| Crystal | Space group | System | Theory | Remark | Result |
|---|---|---|---|---|---|
| SiMnAsS6 | P-1 | - | ML-r2SCAN+rVV10 | - | estimated band gap 0.33 eV |
| In0.5625Ga0.4375As/In0.8125Ga0.1875As0.75P0.25 on InP(001) | - | - | ML-HSE06 + SOC | this method failed a lab check | electron barrier from the first layer into the second 0.01 eV |
| VZrP | Pnma | (001) slab | ML-r2SCAN | - | work function 3.96 eV |
| amorphous Sc48S31Te21 | - | - | ML-r2SCAN with HSE06's shift | a learned potential made the glass; this method failed a lab check | estimated Tauc gap 2.16 eV |
| Ta(100)/monolayer WS₂ contact | - | - | ML-r2SCAN+rVV10 with HSE06 band edges | this method failed a lab check | electron barrier 0.71 eV |
| Ga₀.₆₈₇₅In₀.₃₁₂₅As/Al₀.₅₆₂₅Ga₀.₄₃₇₅As₀.₈₇₅P₀.₁₂₅ interface (substrate: GaAs(001)) | - | - | ML-HSE06 + SOC | this method failed a lab check | electron barrier from the first layer into the second 0.57 eV |
| amorphous Si78P10B6Zn6 oxide | - | - | ML-r2SCAN with HSE06's shift | a learned potential made the glass; this method failed a lab check | estimated Tauc gap 6.82 eV |
| ZnLu2O4 | P2/m | - | ML-HSE06 | - | static permittivity 16.3 |
| Sn₆V₅Ti₅ | Amm2 | - | ML-r2SCAN | - | plasma frequency 1.37 eV |
| Fm-3m PrH2(111) on Pnma PrScO3(001) | - | - | ML-r2SCAN+rVV10 with HSE06 band edges | this method failed a lab check; 4f levels left out | electron barrier 1.81 eV |
| BaCd2P2 | P-3m1 | - | ML-r2SCAN and r2SCAN+rVV10 | - | electronic permittivity 10.1 |
| Ir(110)/monolayer SnS contact | - | - | ML-r2SCAN+rVV10 | - | unrelaxed work of separation 3.60 J/m² |
| P6/mmm YCu₅(0001)/Cmcm Fe₃Al₂Si₄(021) interface | - | - | ML-r2SCAN+rVV10 | this method failed a lab check | work of separation 3.31 J/m² |
| MnCu7 | Fm-3m | Cu migration by the vacancy mechanism, path: the easiest | ML-r2SCAN on a learned potential's paths | - | migration barrier 0.72 eV |
| In0.875Al0.125As/Zn0.125Mg0.875S on InP(110) | - | - | ML-HSE06 + SOC | this method failed a lab check | hole barrier from the first layer into the second 2.19 eV |
| Ca21ScTa3Ga7N27 | P63mc | interstitial Ga, in the growth that favours it most | ML-r2SCAN with HSE06 band edges | further charges may be stable | formation energy with Fermi level in mid gap 2.75 eV |
| amorphous ZrO₂/HfPd interface, interfacial oxygen 4.5 nm⁻² | - | - | ML-r2SCAN | a learned potential made the glass | unrelaxed work of separation 4.37 J/m² |
| Cu₇Cd₂₂Al₇Te₃₆ | R3 | - | ML-r2SCAN+rVV10 | - | mean electron mass 0.132 m_e |
| Pd₄MgY | F4̄3m | V_Y⁰ center, yttrium-rich environment | ML-r2SCAN | - | defect formation energy 3.31 eV |
| SrHfO₃/BaTi₀.₇₅Zr₀.₂₅O₃ interface (substrate: KTa₀.₇₅Sb₀.₂₅O₃(001)) | - | - | an ML model of a dielectric-dependent hybrid + SOC | this method failed a lab check | electron barrier from the first layer into the second -2.42 eV |
| Al–Ga–Si–O–N glass (16 at.% Al, 12.1 at.% Ga, 10.9 at.% Si, 54.9 at.% O and 6.1 at.% N) | - | - | ML-r2SCAN+rVV10 | a learned potential made the glass | density 3.52 g/cm³ |
| AuAgSe | C2/m | (112̄) slab | ML-r2SCAN | - | surface energy 0.29 J/m2 |
| Al₀.₆₈₇₅In₀.₃₁₂₅P/GaP interface (substrate: AlAs₀.₂₅Sb₀.₇₅(001)) | - | - | ML-HSE06 + SOC | this method failed a lab check | hole barrier from the first layer into the second -0.47 eV |
| Y₄La₆Te₅Se₆S₄ | Immm | (010) slab, from the bulk band edges | ML-HSE06 | - | ionization energy 5.54 eV |